According to ML-DFT (r2SCAN), HfZr₂PdIr₂Au₃ in Amm2 has a sunlight absorbed by an opaque piece of 46.0 %. At the ML-DFT (r2SCAN) level, Sc₆CuP₂ in P-62m shows a Curie Weiss temperature of 706 K. At the ML-DFT (r2SCAN) level, TmH2 in Fm-3m shows a colour CIELAB (L*) of 45.3. According to ML-DFT (r2SCAN), SrIn9Fe14Pt2W7 in P4/mmm has an interband ε2 (0.5 eV) of 67. At the ML-DFT (r2SCAN) level, Zr6AuZn5 in Immm shows an absorption of a small sphere in water (700 to 1350 nm) of 4.69 μm²/μm³. According to ML-r2SCAN with HSE06 band edges, N_{O} in LiFeMo₃O₈ in P3m1 (growth conditions most conducive to defect formation) (remark: further charges may be stable) has a formation energy with Fermi level at valence band top (charge +1) of 1.24 eV. At the ML-hybrid DFT (HSE06) level, TiBr₂Cl₂ in Cmmm shows a predicted least direct gap of 2.58 eV. According to ML-DFT (r2SCAN), LiCaIrH₆ in F-43m (at a temperature of 300 K) has a heat capacity weighted anharmonic linewidth percent of frequency of 4.90.